* ordered IrSn$_{0.5}$Ge$_{0.5}$ in No. 59: ML-r2SCAN average linear thermal expansivity at T = 300 K 8.7 ppm/°C